PtGeSe in Pca2_1, F on the Se site by ML-DD-RSH-CAM (remark: further charges may be stable) -> donor level (0/+) above Ev 0.73 eV
Fe2Si in I4/mcm, (112) surface by ML-DFT (r2SCAN) -> vacuum work function 4.31 eV